# Approximate values from a learned model for materials that may not exist (not first-principles results)

[ML-r2SCAN with HSE06 band edges] HfAl3 on a β-Ga2O3(100) substrate (remark: this method failed a lab check): Schottky barrier to the conduction band = 0.0 eV